a-Zn0.88Lu0.12O1.06 was studied in ML-r2SCAN with HSE06's shift (remark: a learned potential made the glass; this method failed a lab check), where its estimated Tauc optical gap equals 2.4 eV.
Within ML-r2SCAN with HSE06's shift, a-Zr0.45B0.22Hf0.18Sc0.15O1.815 (remark: a learned potential made the glass; this method failed a lab check) is found to have an estimated Tauc optical gap of 5.3 eV.
amorphous Zr61Hf32Ba7 oxynitride with 10% N was studied in ML-r2SCAN with HSE06's shift (remark: a learned potential made the glass; this method failed a lab check), where its estimated Tauc optical gap equals 4.1 eV.
a-Ge27S9Sb4Te60 was studied in ML-r2SCAN with HSE06's shift (remark: a learned potential made the glass; this method failed a lab check), where its estimated Tauc optical gap equals 0.6 eV.